Properties predicted by machine learning for possibly hypothetical materials (not first-principles results)

At the ML-r2SCAN level, Nd2Zr3SN2 [P4/mmm, tetragonal] shows a longitudinal sound speed of 5.7 km/s.